ML-r2SCAN with hybrid band edges predicts that the a-AlPO₄/ML molybdenum diselenide interface (remark: a learned potential made the glass; this method failed a lab check) has an electron barrier of 2.33 eV. ML-r2SCAN with HSE06's shift predicts that amorphous Nb42Zr31Ti27 oxide (remark: a learned potential made the glass; this method failed a lab check) has a predicted Tauc gap of 4.19 eV. ML-r2SCAN meta-GGA predicts that LaPb₃ on top of zinc selenide (001) has an interface energy of -0.72 J/m². an ML model of a dielectric-dependent hybrid + SOC predicts that the lead titanate/PbZrₓSn₁₋ₓO₃ (x = 0.75) heterojunction, (001) orientation, at the in-plane lattice constant of SrTiO₃ (remark: this method failed a lab check) has a hole barrier from the first layer into the second of 0.31 eV.